## V2ZnAl5 in P-4m2, #115, (116)-oriented surface
ML-r²SCAN results
electron work function: 4.35 eV

## CaSrGe2 in Pnma, #62, (103)-oriented surface
ML-r²SCAN results
electron work function: 2.96 eV

## MnAl12Co7Ni3Rh3 in Cmce, #64, (100)-oriented surface
ML-r²SCAN+rVV10 results
electron work function: 4.89 eV

## AgNiZn2 in Fm-3m, (100) surface
ML-r²SCAN results
electron work function: 4.15 eV